Estimates for ideal, clean interfaces

With ML-r2SCAN+rVV10, we obtain for the Pnma PdSi(101)/P-3m1 La2O2Se(0001) interface (remark: this method failed a lab check: work of separation) a work of separation of 1.11 J/m².
Calculations on the Fm-3m Ca(110)/Pm-3m HfIr3(111) interface with ML-r2SCAN+rVV10 yield a work of separation of 2.6 J/m².
Calculations on C2/m Gd3BiO3(100) on Pnnm InS(100) with ML-r2SCAN+rVV10 yield a work of separation of 1.25 J/m².
With ML-r2SCAN+rVV10, we obtain for the P-3m1 Ti2O(01-11)/P63/mmc AuSn(10-10) interface a work of separation of 2.24 J/m².